Estimates, from a fitted model

# ML-estimated energy gap [eV]
Pb0.7Sn0.3S is 0.77
CsNb3S2O12 is 3.5
Li4K4Si19 is 1.1
GaAs0.96N0.04 is 1.2
SnH8N4O2Cl2 is 4.5
IrZnTb2O6 is 0.9
Ag3In2RbTe5 [Cmcm] is 1.2
NdKCl5 is 4.2
Ti0.98Bi0.02O2 is 3.2
Bi2Ba3Te2Se4 is 0.75
CsIn(SO3)2 is 4.8
VOI is 1.7
GaSb0.91P0.09 is 0.74
Cs0.45Rb0.55SnI3 [Pnma] is 1.6
Ge4H19Cs19Hg7P4Se19 is 2.0
SrNaCO3F is 6.4
Ag6AsO5Cl is 1.8
CuSm2S4 [I4/mmm] is 1.6
GdLuO2.4Pd0.6 is 1.4
MgSr2S5 is 2.6
Mo0.84W0.16S0.62Se1.38 is 1.7
Al0.95In0.05N is 5.4
SrSe2H2O8 is 4.9
MoS1.568Pt0.392 is 0.75
Rb0.06Tl1.94O3 is 2.3
InSiO3 is 4.1
Rb2Pt0.05Pd0.95Cl6 is 1.9
CuCs8C32Cl16 is 2.1
MgLi2GeS4 is 3.4
SnCu2SrSe4 is 1.6
BaGe0.95V0.05O3 is 3.5
BiNaCs2Br6 is 2.6